# Values estimated by a neural network for real and hypothetical materials (not simulated directly)

[ML-r2SCAN+rVV10 shifted to the HSE06 gap] Cs2CaVS4 [Fddd]: direct absorption at 589 nm = 0 per μm
[ML-r2SCAN shifted to the HSE06 gap] RaTl2GeS6 [P-43n]: direct absorption at 589 nm = 0 per μm
[ML-r2SCAN+rVV10 shifted to the HSE06 gap] N36H44 [P-1]: direct absorption at 589 nm = 0 per μm
[ML-r2SCAN shifted to the HSE06 gap] Li3ScTi2S6 [P-1]: direct absorption at 589 nm = 12 per μm
[ML-r2SCAN shifted to the HSE06 gap] Mg4ScAgGe2C2O14 [P21]: direct absorption at 589 nm = 0 per μm
[ML-r2SCAN shifted to the HSE06 gap] NaCaNbO4 [Cmcm]: direct absorption at 589 nm = 0 per μm
[ML-r2SCAN shifted to the HSE06 gap] LaGdMg2Sb2O2 [P4mm]: direct absorption at 589 nm = 2 per μm
[ML-r2SCAN shifted to the HSE06 gap] TlIn2GaF6 [R-3]: direct absorption at 589 nm = 0 per μm
[ML-r2SCAN+U shifted to the HSE06 gap] SMnTiO4 [P4122]: direct absorption at 589 nm = 0 per μm
[ML-r2SCAN shifted to the HSE06 gap] BiC2ClO6 [C2/c]: direct absorption at 589 nm = 0 per μm
[ML-r2SCAN shifted to the HSE06 gap] Gd3OSF5 [Pm]: direct absorption at 589 nm = 0 per μm
[ML-r2SCAN shifted to the HSE06 gap] Cs2AgGeH6 [I4/mmm]: direct absorption at 589 nm = 0 per μm
[ML-r2SCAN shifted to the HSE06 gap] RbTaVCdO5 [P-1]: direct absorption at 589 nm = 1 per μm
[ML-r2SCAN shifted to the HSE06 gap] Ba2RuIrO6 [C2/m]: direct absorption at 589 nm = 34 per μm
[ML-r2SCAN+rVV10 shifted to the HSE06 gap] Li2PbSnCl8 [P-1]: direct absorption at 589 nm = 0 per μm
[ML-r2SCAN+rVV10 shifted to the HSE06 gap] FrTl3Br4 [Cmmm]: direct absorption at 589 nm = 0 per μm
[ML-r2SCAN shifted to the HSE06 gap] FrLiCO3 [P21/c]: direct absorption at 589 nm = 0 per μm
[ML-r2SCAN+rVV10 shifted to the HSE06 gap] RbNaRhBr6 [P312]: direct absorption at 589 nm = 7 per μm
[ML-r2SCAN+rVV10 shifted to the HSE06 gap] C21H14N4 [P-1]: direct absorption at 589 nm = 0 per μm
[ML-r2SCAN+rVV10 shifted to the HSE06 gap] C16H13BrO2 [P21]: direct absorption at 589 nm = 0 per μm
[ML-r2SCAN+rVV10 shifted to the HSE06 gap] C15K20S2O2 [C2]: direct absorption at 589 nm = 0 per μm
[ML-r2SCAN shifted to the HSE06 gap] Co2TmBiO6 [Fm-3m]: direct absorption at 589 nm = 0 per μm
[ML-r2SCAN shifted to the HSE06 gap with spin–orbit coupling] NaSn2LuCl8 [P2/m]: direct absorption at 589 nm = 0 per μm
[ML-r2SCAN+U shifted to the HSE06 gap] MgInCrO4 [Imma]: direct absorption at 589 nm = 0 per μm